Surrogate-model predictions

anatase TiO2 (I41/amd), Ti vacancy defect adjacent to a Ti vacancy defect (Vac_Ti–Vac_Ti) by ML-DFT-HSE06 (remark: shallow levels aren't counted) => (4−/0) CTL below the CBM 1.73 eV
m-ZrO2, substitutional B on the Zr site adjacent to substitutional F on the O site (B_Zr–F_O) by estimated DFT-HSE06 => binding energy E_b for neutral pair from neutral constituents (positive = bound) 4.81 eV